Machine-learning estimates for possibly hypothetical materials (not calculations)

| Crystal | Space group | Case | Method | Result |
|---|---|---|---|---|
| CoPtGa2O6 | I212121 | (011) surface | ML-DFT (r2SCAN) | adsorption energy E<sub>ads</sub> of N at the r2SCAN level 1.81 eV |
| TaWMn<sub>2</sub> | No. 225 | (3 3 1) slab | an ML model of the study of adsorption in HSE06+D4 (starting from r²SCAN's structures) | O adsorption energy (HSE06+D4) -2.47 eV |
| Ti₃PbN₂ | P6₃/mmc, No. 194 | (101̄0) surface | an ML model of the study of adsorption in HSE06+D4 (starting from r²SCAN's structures) | OH adsorption energy (HSE06+D4) -1.65 eV |
| SrAu<sub>5</sub>Cd | No. 119 | (1 0 1) slab | ML-DFT (r2SCAN) | energy of adsorption of COOH (r²SCAN meta-GGA) -1.25 eV |
| ordered Zr<sub>0.25</sub>Ti<sub>0.75</sub> | No. 65 | (0 2 1) slab | an ML model of the study of adsorption in HSE06+D4 (starting from r²SCAN's structures) | OH adsorption energy (HSE06+D4) -2.72 eV |
| Nd<sub>2</sub>Ni<sub>2</sub>Cl | No. 194 | (10-10) slab | an ML model of the study of adsorption in HSE06+D4 (starting from r²SCAN's structures) | O adsorption energy (HSE06+D4) -2.41 eV |
| GaB | No. 166 | (11-20) slab | ML-DFT (r2SCAN) | adsorption energy E<sub>ads</sub> of H at the r2SCAN level -0.24 eV |
| Ru12SiAs3 | I-4m2 | (116) surface | ML-RPBE | ΔE_H (RPBE) -0.54 eV |